Estimates, from a fitted model

compound | ML-estimated Debye temperature Θ_D [K]
Ce2LiO3F 400
P4CuNiO12 470
Al2Cd3Ga8Sb10As2 250
BaLaAlO4 410
Nb2CN 650
LaCl13 150
Ca2Mn3P2O2 360
Im-3m Mo3Si7 750
Ti7Fe6B8 740
In3Ge 140
BiOS2Sc 250
BaGe4 250
F-43m CaNiSb 290
FAs 180
Er6MnS2 220
LaPtCl4Si2 200
FePRuO 410
NiAs2N12S18O6F12 200
AuBi1.4Sn0.6 130
MnCr2Sc2Ag2S8 280
LaRu3.25Fe0.75P12 590
Ge3.8Nb20.4Sn0.1Ru5.7 410
Re0.42Ru0.58 470
Nb4GePd 360